W2FeCoSi [Cm]; ML-r2SCAN; formation enthalpy -0.1 eV per atom
CdNb2Se6 [P-31m]; ML-HSE06; formation enthalpy -0.7 eV per atom